Learned estimates of DFT results for known or invented materials (not first-principles results).

Calculations on Fr4HCl3 in Cmmm with ML-r²SCAN shifted to the HSE06 gap + spin-orbit coupling yield an ideal solar cell efficiency for a 0.5 μm thick absorber with direct absorption only of 0.2 %. Calculations on EuB2O4 in Pbcn with ML-r²SCAN shifted to the HSE06 gap yield an ideal solar cell efficiency for a 0.5 μm thick absorber with direct absorption only of 2.7 %. With ML-r²SCAN shifted to the HSE06 gap, we obtain for ReLa₂TeO₈ in Cmmm, #65 an ideal solar cell efficiency for a 0.5 μm thick absorber with direct absorption only of 12.5 %. Calculations on C28H34N8O4Se2 in P-1 with ML-r²SCAN+rVV10 shifted to the HSE06 gap yield an ideal solar cell efficiency for a 0.5 μm thick absorber with direct absorption only of 2.7 %. With ML-r²SCAN+rVV10 shifted to the HSE06 gap, we obtain for PbCs₂LiBr₅ in Cmc2₁, #36 an ideal solar cell efficiency for a 0.5 μm thick absorber with direct absorption only of 0.1 %. With ML-r²SCAN shifted to the HSE06 gap, we obtain for Ga₂RaO₄ in P6₃, #173 an ideal solar cell efficiency for a 0.5 μm thick absorber with direct absorption only of 0.0 %. With ML-r²SCAN shifted to the HSE06 gap + spin-orbit coupling, we obtain for Mo₂BiNaO₈ in I4̄, #82 an ideal solar cell efficiency for a 0.5 μm thick absorber with direct absorption only of 0.7 %. With ML-r²SCAN+rVV10 shifted to the HSE06 gap, we obtain for ThHTeI in R3m, #160 an ideal solar cell efficiency for a 0.5 μm thick absorber with direct absorption only of 5.2 %.